tetragonal CaTi4O9 (No. 85) by ML-r²SCAN => hole effective mass 5.7 m0
monoclinic Rb(NH3)2Br (No. 15) by ML-r2SCAN+rVV10 => average electron effective mass 0.42 m0